Mg$_{3}$(CrO$_{4}$)$_{2}$·8H$_{2}$O in C2/m by ML-r2SCAN+rVV10 (remark: without LO-TO splitting) => top zone-centre optical mode 3775 1/cm